* Heusler Ni2VGa: ML-r2SCAN lowest plasmon 15.5 eV
* BaZnAg2 (P4/mmm): ML-r2SCAN lowest plasmon 7.5 eV
* CaAgZn2Au2 (P-3m1): ML-r2SCAN lowest plasmon 9.3 eV
* Mg2Ni5Ga4 (Immm): ML-r2SCAN lowest plasmon 15.1 eV
* Ta2RuPo6 (C2/m): ML-r2SCAN+rVV10 lowest plasmon 17.8 eV
* SrZrAgSn2 (Imm2): ML-r2SCAN lowest plasmon 12.5 eV
* Ba2SrInO (P4/mmm): ML-r2SCAN+rVV10 lowest plasmon 6.4 eV
* Y2Pt4Ge3In (P-4m2): ML-r2SCAN lowest plasmon 15.1 eV
* Zr5Sn2Si2 (Cmce): ML-r2SCAN lowest plasmon 16.8 eV
* YMg11Ru (C2/m): ML-r2SCAN lowest plasmon 11.5 eV
* Ni8GaB2 (C2/m): ML-r2SCAN lowest plasmon 18.1 eV
* La8IrAl2 (C2/m): ML-r2SCAN lowest plasmon 11.2 eV
* SbNiAlZn2 (I-4m2): ML-r2SCAN lowest plasmon 15.1 eV
* La2Pd2Si3 (Cmcm): ML-r2SCAN lowest plasmon 14.2 eV
* NiOGa2 (P2_1): ML-r2SCAN lowest plasmon 15.1 eV
* Ti4Al2In6W9 (Ama2): ML-r2SCAN lowest plasmon 17.7 eV
* Cr4ZnPd (F-43m): ML-r2SCAN lowest plasmon 12.8 eV
* YCr6P4 (P-6m2): ML-r2SCAN lowest plasmon 19.8 eV
* SrSn2Ru5B2 (Cmmm): ML-r2SCAN lowest plasmon 17.0 eV
* AgPdSe4 (C2/m): ML-r2SCAN lowest plasmon 18.7 eV
* Hf8Ti2C3N3 (P-3m1): ML-r2SCAN lowest plasmon 18.3 eV
* Ba2Pb4Nb3O2 (I4/mmm): ML-r2SCAN+rVV10 lowest plasmon 12.1 eV
* Dy7HfSn8Ge8 (C2): ML-r2SCAN lowest plasmon 15.2 eV
* LaSc3Ta4C8 (P4/mmm): ML-r2SCAN lowest plasmon 17.5 eV
* SrMnAg3Pd3Au2 (Cmmm): ML-r2SCAN lowest plasmon 8.8 eV
* MgCo4Zn8 (I4/mmm): ML-r2SCAN lowest plasmon 13.4 eV
* Y2Ga17Bi3Pt4Rh6 (P3m1): ML-r2SCAN lowest plasmon 15.1 eV
* Ti2Ru5ZnB2 (P4/mbm): ML-r2SCAN lowest plasmon 17.2 eV
* La2Mg3In3 (Pmmm): ML-r2SCAN lowest plasmon 11.5 eV
* Zr3Sn (Pmmn): ML-r2SCAN lowest plasmon 16.4 eV
* Y2Ti6V2Ag3Ge9 (I-42m): ML-r2SCAN lowest plasmon 16.6 eV
* La4Pt2Al (I-42d): ML-r2SCAN lowest plasmon 11.5 eV